Estimates, from a fitted model

Columns: ML-estimated band gap [electronvolts]; ML-estimated characteristic Debye temperature [K]
Bi4CsO12Ta3 | 3.1, 295
O5S2Sr | 4.7, 283
Bi0.46As1.54Se2.93S0.07 | 1.3, 181
Sn0.96Ge0.04S | 1.1, 222
SiTeRh | 0.9, 384
Cs2P2PbS6 | 2.6, 155
MnFe0.4Sc1.6O4 | 2.5, 554
Ag4Eu6S19Si4Tm2 | 2.2, 249
KSn0.85Ge0.15Sb | 0.54, 186
BaLi2O4Sn | 4.3, 389
BeCs1.6Cu0.4SnTe4 | 0.9, 145
Ge2Hg3Na2O8 | 3.0, 235
Cl3EuK | 3.1, 199
O5Se5Si2Sr6 | 3.5, 273
Fe2Mo3O12 | 2.2, 339
CrGaO3 | 3.1, 633